Estimated by a model fitted to DFT

{"compound": "orthorhombic CaH2 (001) on orthorhombic Na2PtO2 (011)", "method": "ML-estimated r²SCAN+rVV10", "work of separation W_sep [J/m²]": 0.56}
{"compound": "orthorhombic OsAs2 (101) on tetragonal PrOI (001)", "method": "ML-estimated r²SCAN+rVV10", "work of separation W_sep [J/m²]": 0.32}
{"compound": "tetragonal Ga2Te5 (101) on trigonal MgI2 (01-11)", "method": "ML-estimated r²SCAN+rVV10", "work of separation W_sep [J/m²]": 0.19}
{"compound": "cubic Xe (111) on rhombohedral RbLaSe2 (0001)", "method": "ML-estimated r²SCAN+rVV10", "work of separation W_sep [J/m²]": 0.15}